CuZn(110)/rutile-type TiO2(101) interface
functional: ML-r²SCAN+rVV10
remark: this method failed a lab check
reversible work per unit area to separate the interface into two free surfaces: 0.89 J m⁻²

In(101)/zinc blende-type SiC(110) interface
functional: ML-r²SCAN+rVV10
remark: this method failed a lab check
reversible work per unit area to separate the interface into two free surfaces: 1.80 J m⁻²

Ir(111)/C-ended Ti3AlC(001) interface
functional: ML-r²SCAN+rVV10
remark: this method failed a lab check
reversible work per unit area to separate the interface into two free surfaces: 4.88 J m⁻²

Cd(0001)/La2SiO5(100) interface
functional: ML-r²SCAN+rVV10
remark: this method failed a lab check
reversible work per unit area to separate the interface into two free surfaces: 0.71 J m⁻²

Au(111) on Hf-ended HfB2(0001) (aluminium diboride structure)
functional: ML-r²SCAN+rVV10
remark: this method failed a lab check
reversible work per unit area to separate the interface into two free surfaces: 4.34 J m⁻²

Pt(111)/W2B(101) interface
functional: ML-r²SCAN+rVV10
remark: this method failed a lab check
reversible work per unit area to separate the interface into two free surfaces: 5.24 J m⁻²

CuZn(110) on HfSiO4(101) (zircon structure)
functional: ML-r²SCAN+rVV10
remark: this method failed a lab check
reversible work per unit area to separate the interface into two free surfaces: 1.11 J m⁻²

TiN(001)/BaO(110) interface
functional: ML-r²SCAN+rVV10
remark: this method failed a lab check
reversible work per unit area to separate the interface into two free surfaces: 1.14 J m⁻²